To the reader: each result here is what a machine-learned model estimates the named functional would give, not a calculation or measurement. Some random noise has been added.

The ML-estimated HSE06 functional places the pairing energy (isolated neutral defects minus neutral pair, positive if bound) for substitutional Cu on the Si site and the Ru-on-Ge substitution on neighbouring sites in SiGe, ordered as zinc blende (the real alloy is random) at about 0.79 eV.
For the dopant segregation energy (positive if the dopant prefers the semiconductor interior to every interface site) of the W interstitial at the interface between Ti2N and SiGe(001) (remark: an idealized interface), ML-estimated r2SCAN yields -3.2 eV.
For the segregation energy (final minus initial energy as the dopant leaves the semiconductor interior for the best interface site) of one N atom in place of a host Si atom at the Si(111) face beneath a layer of YIn (remark: an idealized interface), ML-estimated r2SCAN yields -1.9 eV.
For a system consisting of Hf0.5Zr0.5O2 in hafnia's polar orthorhombic form, with Hf and Zr in alternate (001) planes with an interstitial Zr atom sitting right next to Bi occupying one Hf site, the ML-estimated HSE06 defect binding energy (pair and separate parts all uncharged, positive means bound) is about 2.8 eV.
